ML estimates for possibly hypothetical materials (not simulated directly)

When S54Sb25Ge21 glass is calculated with ML-r2SCAN+rVV10 (remark: a learned potential made the glass), the formation energy is -0.18 eV/atom.
We ran ML-r2SCAN+rVV10 on amorphous N69Ti23Al8 oxide (remark: a learned potential made the glass) and found that its formation energy is -1.74 eV/atom.
We ran ML-r2SCAN+rVV10 on Al2O3-P2O5-SiO2-B2O3 glass (23.4 mol% P2O5, 19.8 mol% SiO2 and 9.9 mol% B2O3, balance Al2O3) (remark: a learned potential made the glass) and found that its formation energy is -2.88 eV/atom.
When HfO2-Al2O3-Ta2O5 glass (17.4 mol% Al2O3 and 11.6 mol% Ta2O5, balance HfO2) is calculated with ML-r2SCAN+rVV10 (remark: a learned potential made the glass), the formation energy is -3.47 eV/atom.